{"formula": "Ca8MnFe2N8(001) surface", "sg": "No. 8", "xc": "ML-DFT (r2SCAN)", "work function φ [eV]": 2.35}